Machine-learning estimates for possibly hypothetical materials (not first-principles results):

Na3NbS2Se2 (#35), (111) facet, from the bulk band edges; ML-DFT-HSE06; electron affinity 2.69 eV
Cr2La2Ni2O14SrZn (#2); ML-r²SCAN+U; distance to the next conduction band of its spin 0.07 eV
F8K3Mo (#15); ML-r²SCAN+U; longitudinal sound speed 3.94 km/s
ZnPtCuSn2 (I-4m2); ML-DFT-r2SCAN; reflectance (450 nm) 58.0 %